Properties predicted by machine learning:

When ReCd2LiO6 (space group #173) (at a temperature of 300 K) is calculated with ML-r2SCAN meta-GGA, the heat-capacity-weighted anharmonic linewidth (% of frequency) is 5.11.

We ran ML-r2SCAN meta-GGA on Sm2O2Se (space group #164) (at a temperature of 300 K) and found that its heat-capacity-weighted anharmonic linewidth (% of frequency) is 1.03.

When CoY2BaS5 (space group #140) (at a temperature of 300 K) is calculated with ML-r2SCAN meta-GGA, the heat-capacity-weighted anharmonic linewidth (% of frequency) is 3.29.

We ran ML-r2SCAN meta-GGA on gallium trifluoride (space group #129) (at a temperature of 300 K) and found that its heat-capacity-weighted anharmonic linewidth (% of frequency) is 3.88.